Properties predicted by machine learning for real and hypothetical materials.

ML-r2SCAN+U+rVV10 run on Cs6Pu2CrBr16Cl2 (P1) finished: electron effective mass = 18.1 m_e
ML-DFT (r2SCAN) run on NaScC₄N₄ (I4₁/a) finished: electron effective mass = 5.4 m_e
ML-DFT (r2SCAN) run on PbAc2S4 (Pnma) finished: electron effective mass = 1.03 m_e
ML-r2SCAN, without spin-orbit coupling, over all directions run on GeC (Pnma) finished: electron effective mass = 0.33 m_e
ML-r2SCAN+U+rVV10 run on RbZnInCl6 (P312) finished: electron effective mass = 0.67 m_e
ML-r2SCAN+U run on Rb₂CsMgCl₆ (C2/m) finished: electron effective mass = 8.0 m_e
ML-r2SCAN+U run on Co₃TeO₈ (P1) finished: electron effective mass = 7.4 m_e
ML-DFT (r2SCAN) run on Ca₂TbNbO₆ (P2₁/c) finished: electron effective mass = 1.10 m_e
ML-r2SCAN+rVV10 run on C₄H₄F₆O₇ (P1̄) finished: electron effective mass = 4.0 m_e
ML-DFT (r2SCAN) run on VSbF₁₀ (P1̄) finished: electron effective mass = 25.6 m_e
ML-r2SCAN+U run on TlIrCr2O8 (C2/m) finished: electron effective mass = 2.20 m_e
ML-DFT (r2SCAN) run on Ge₂O(BO₃)₂ (C2) finished: electron effective mass = 0.62 m_e
ML-DFT (r2SCAN) run on Li₄Be₃(PO₄)₃Cl (P2₁/c) finished: electron effective mass = 0.59 m_e
ML-r2SCAN+rVV10 run on C14H34B18CoOSe4 (P1) finished: electron effective mass = 8.7 m_e
ML-DFT (r2SCAN) run on Y(SeO₄)F (C2/m) finished: electron effective mass = 1.01 m_e
ML-DFT (r2SCAN) run on La₆CeSn₂N₁₀ (Fm3̄m) finished: electron effective mass = 2.22 m_e